NdSb<sub>2</sub>Au (space group No. 129) (ML-estimated bulk modulus B: 97 GPa)

K<sub>0.1</sub>Na<sub>0.902</sub>Al<sub>1.024</sub>Si<sub>1.979</sub>O<sub>6</sub> (ML-estimated bulk modulus B: 139 GPa)

PdRh<sub>0.96</sub>Ni<sub>0.04</sub> (ML-estimated bulk modulus B: 226 GPa)

CuSc<sub>2</sub>O<sub>4</sub> (space group No. 227) (ML-estimated bulk modulus B: 187 GPa)

TaTi<sub>0.918</sub>Au<sub>0.102</sub> (ML-estimated bulk modulus B: 119 GPa)

K<sub>2</sub>Bi<sub>2</sub>Te<sub>3</sub>Br<sub>8</sub> (ML-estimated bulk modulus B: 12.3 GPa)

Na<sub>2</sub>Fe<sub>2</sub>TeSe<sub>2</sub> (ML-estimated bulk modulus B: 24.6 GPa)

Ta4N3 (ML-estimated bulk modulus B: 309 GPa)

Ca<sub>12</sub>Be<sub>17</sub>Te<sub>29</sub> (ML-estimated bulk modulus B: 38.8 GPa)